Learned estimates of DFT results (not calculations)

PdBi on amorphous Al2O3 with 4.5 O/nm² between them
functional: ML-r2SCAN meta-GGA
remark: a learned potential made the glass; this method failed a lab check
gate electrode EWF: 5.28 eV